A fitted model's guesses for real and hypothetical materials:

## Pt(111) bonded to WSi2(110) (molybdenum disilicide structure)
ML-r2SCAN+rVV10 results
remark: this method failed a lab check
work of separation: 4.78 J/m²

## Na(110) bonded to ThO2(110) (fluorite structure)
ML-r2SCAN+rVV10 results
remark: this method failed a lab check
work of separation: 0.78 J/m²